Estimates for ideal, clean interfaces

We ran surrogate r²SCAN+rVV10 on a Hf3Te2 (001)/LiC (011) stack (remark: this method failed a lab check: work of separation) and found that its work of separation is 0.3 J/m².
When an iridium (110)/Hf3Te2 (001) stack is calculated with surrogate r²SCAN+rVV10, the work of separation is 1.6 J/m².
When Cmcm TiSi2(001) on P21212 Pd7Se4(010) is calculated with surrogate r²SCAN+rVV10, the work of separation is 3 J/m².
When a tantalum hemicarbide (01-11)/LaRh2 (111) stack is calculated with surrogate r²SCAN+rVV10, the work of separation is 3 J/m².
We ran surrogate r²SCAN+rVV10 on a lithium zinc nitride (110)/Ca3SiO (001) stack and found that its work of separation is 1.2 J/m².
We ran surrogate r²SCAN+rVV10 on R-3m Bi(0001) on F-43m ZnS(110) (remark: this method failed a lab check: work of separation) and found that its work of separation is 0.3 J/m².
We ran surrogate r²SCAN+rVV10 on a lead fluoride (111)/boron subphosphide (01-12) stack and found that its work of separation is 1.8 J/m².
When P63/mmc Mg(0001) on Fm-3m Ar(111) is calculated with surrogate r²SCAN+rVV10 (remark: this method failed a lab check: work of separation), the work of separation is 0.1 J/m².
When Fm-3m TiC(100) on Pnma PbCl2(100) is calculated with surrogate r²SCAN+rVV10 (remark: this method failed a lab check: work of separation), the work of separation is 0.4 J/m².
When a ScPt (110)/magnesium cyanamide (11-20) stack is calculated with surrogate r²SCAN+rVV10 (remark: this method failed a lab check: work of separation), the work of separation is 1.1 J/m².
We ran surrogate r²SCAN+rVV10 on an aluminum phosphide (110)/thorium oxysulfide (001) stack and found that its work of separation is 0.5 J/m².
We ran surrogate r²SCAN+rVV10 on an YIr2 (110)/ruthenium ditelluride (110) stack (remark: this method failed a lab check: work of separation) and found that its work of separation is 2.8 J/m².
We ran surrogate r²SCAN+rVV10 on an iron carbide (110)/CuAu (001) stack and found that its work of separation is 3.4 J/m².
We ran surrogate r²SCAN+rVV10 on Fd-3m Bi2Ir2O7(110) on Fm-3m BaF2(110) (remark: this method failed a lab check: work of separation) and found that its work of separation is 0.8 J/m².
When a ruthenium aluminide (111)/molybdenum phosphide (10-11) stack is calculated with surrogate r²SCAN+rVV10, the work of separation is 4.2 J/m².
We ran surrogate r²SCAN+rVV10 on Pnma MoGe2(001) on Pmmm KAuO2(011) (remark: this method failed a lab check: work of separation) and found that its work of separation is 1.8 J/m².
We ran surrogate r²SCAN+rVV10 on a ZrW2 (100)/monoclinic bismuth vanadate (010) stack (remark: this method failed a lab check: work of separation) and found that its work of separation is 2.6 J/m².
We ran surrogate r²SCAN+rVV10 on a tungsten carbide (10-10)/RbPrSe2 (10-14) stack (remark: this method failed a lab check: work of separation) and found that its work of separation is 1 J/m².
When a Ni2In3 (10-10)/thallium fluoride (100) stack is calculated with surrogate r²SCAN+rVV10 (remark: this method failed a lab check: work of separation), the work of separation is 0.6 J/m².
When a molybdenum disilicide (001)/iron monosilicide (100) stack is calculated with surrogate r²SCAN+rVV10 (remark: this method failed a lab check: work of separation), the work of separation is 4.5 J/m².
We ran surrogate r²SCAN+rVV10 on a tetragonal barium titanate (110)/potassium telluride (110) stack and found that its work of separation is 0.7 J/m².
We ran surrogate r²SCAN+rVV10 on a tantalum digermanide (0001)/niobium diarsenide (10-1) stack and found that its work of separation is 2 J/m².
We ran surrogate r²SCAN+rVV10 on rhodium (111) on Ti-terminated Ti2AlN (0001) (211 MAX structure) (remark: this method has passed no lab check, and failed one on pairs that react) and found that its work of separation is 6.3 J/m².
When a LaNi2 (100)/gadolinium aluminate (100) stack is calculated with surrogate r²SCAN+rVV10 (remark: this method failed a lab check: work of separation), the work of separation is 1.8 J/m².